Compound & Space group & Theory & Dielectric loss factor ε″ at 633 nm wavelength \\
\hline
FeAlTiTe4 & C2/c & ML-r2SCAN & 8.9 \\
BaIrPdGe$_{2}$ (barium iridium palladium germanide) & P4mm, #99 & ML-r2SCAN & 12.7 \\
intermetallic Sr$_{2}$Mg$_{5}$In$_{5}$ & Pmmm, #47 & ML-r2SCAN & 20.9 \\
Ag7Ga2 & Fmmm & ML-r2SCAN & 10.9 \\